A fitted model's guesses (not simulated directly)

Within ML-r2SCAN, triclinic Ba<sub>2</sub>Bi<sub>2</sub>Si<sub>4</sub>O<sub>13</sub> [P-1] is found to have a stiffness matrix element C<sub>12</sub> of 32 GPa. tetragonal BaEuLa<sub>2</sub>Ni [P4/mmm] was studied in ML-r2SCAN, where its cell volume per atom equals 37.6 Å³/atom. BN (0001) [P6<sub>3</sub>/mmc] grown on RbTbSe<sub>2</sub> (10-14) [R-3m] was studied in ML-r2SCAN+rVV10, where its interfacial dipole equals -0.16 eV. Within ML-HSE06 + spin-orbit coupling, In<sub>0.1875</sub>Al<sub>0.6875</sub>Ga<sub>0.125</sub>As/InGaSb (In fraction 0.0625), (110) orientation, at the in-plane lattice constant of Ge is found to have a predicted band gap E<sub>g</sub> of In<sub>0.0625</sub>Ga<sub>0.9375</sub>Sb of 0.375 eV.